Learned estimates of DFT results for known or invented materials

[ML-r²SCAN+rVV10 with HSE06 band edges] monolayer WSi2N4 on Au(100) (remark: this method failed a lab check): n-type barrier height = 1.48 eV
[ML-r²SCAN+rVV10 with HSE06 band edges] TiSe2–single-layer WSi2N4 interface (remark: this method failed a lab check): n-type barrier height = 2.32 eV
[ML-r²SCAN+rVV10 with HSE06 band edges] Ru(0001)–single-layer GeS interface (remark: this method failed a lab check): n-type barrier height = 0.87 eV
[ML-r²SCAN+rVV10 with HSE06 band edges] monolayer SnS2 on Ag(110) (remark: this method failed a lab check): n-type barrier height = 0.14 eV
[ML-r²SCAN+rVV10 with HSE06 band edges] W(110)–single-layer PtTe2 interface (remark: this method failed a lab check): n-type barrier height = 1.06 eV
[ML-r²SCAN+rVV10 with HSE06 band edges] monolayer SnSe2 on Os(0001) (remark: this method failed a lab check): n-type barrier height = 0.32 eV
[ML-r²SCAN+rVV10 with HSE06 band edges] NbSe2–single-layer h-BN interface (remark: this method failed a lab check): n-type barrier height = 3.99 eV
[ML-r²SCAN+rVV10 with HSE06 band edges] Hf(0001)–single-layer HfS2 interface (remark: this method failed a lab check): n-type barrier height = 0.43 eV
[ML-r²SCAN+rVV10 with HSE06 band edges] MoSi2(110)–single-layer GaS interface (remark: this method failed a lab check): n-type barrier height = 0.54 eV
[ML-r²SCAN+rVV10 with HSE06 band edges] As(0001)–single-layer MoS2 interface (remark: this method failed a lab check): n-type barrier height = 0.28 eV
[ML-r²SCAN+rVV10 with HSE06 band edges] ZrSiTe–single-layer ZrSe2 interface (remark: this method failed a lab check): n-type barrier height = 0.28 eV
[ML-r²SCAN+rVV10 with HSE06 band edges] Y(10-10)–single-layer SnS2 interface (remark: this method failed a lab check): n-type barrier height = 0.62 eV